Surrogate-model predictions

crystal & space group & system & theory & remark & result \\
\hline
germanium & - & diffusing Nb interstitials with charge +2 & surrogate r2SCAN & - & hopping barrier for long-range diffusion 1.47 eV \\
zinc-blende SiGe & - & Mg on Si's site next to P on Ge's site, an ordered alloy & ML-HSE06 & - & binding energy (positive if they attract) (Mg_Si(-2) + P_Ge(+1) → Mg_Si–P_Ge(-1)) 1.34 eV \\
4H-SiC & - & As-on-C substitution paired with the C-on-Si substitution at nearest-neighbour distance & ML-estimated HSE06 & - & binding energy (positive if they attract) (As_C(+1) + C_Si(0) → As_C–C_Si(+1)) 1.23 eV \\
zinc-blende InP & F-43m & As_In-N_i complex & ML-estimated HSE06 & - & binding energy for As_In(0) + N_i(0) → As_In–N_i(0) 1.08 eV \\
Si-I & - & Cl interstitial and substitutional Mg on the Si site on neighbouring sites & surrogate HSE06 & - & neutral-state association energy 2.26 eV \\
zinc-blende GaAs & - & complex of molybdenum on the gallium site and a N_As substitution & ML-estimated HSE06 & shallow levels aren't counted & distance of the +1/0 level below the conduction band 0.63 eV \\
m-ZrO2 & - & P_Zr substitutional defect next to substitutional Ti on the Zr site & ML-predicted HSE06 & shallow levels aren't counted & +2/+1 thermodynamic level (from VBM) 0.46 eV \\
monoclinic HfO2 & P21/c & Ti substituting for Hf beside a B_Hf substitution & ML-predicted HSE06 & - & complex binding energy, B_Hf(-2) + Ti_Hf(-2) → B_Hf–Ti_Hf(-4) -0.3 eV \\
cassiterite (SnO2) & - & interstitial H next to interstitial N & surrogate HSE06 & - & binding energy for E_F pinned at the valence band's top -0.79 eV \\
CaF2 & - & +1 state of interstitial K, fluorite-type & ML-estimated r2SCAN & - & kinetic barrier to long-range diffusion 2.04 eV \\
2H-MoS2 & P63/mmc & single O atom replacing S and the N_i defect on neighbouring sites & ML-estimated HSE06 & shallow levels aren't counted & +1/0 charge-state transition energy above the VBM 0.68 eV \\
rhombohedral LaAlO3 & R-3c & single P atom replacing Al next to one H atom in an interstitial position & estimated HSE06 & shallow levels aren't counted & (+3/+1) level measured from the valence band maximum 3.61 eV \\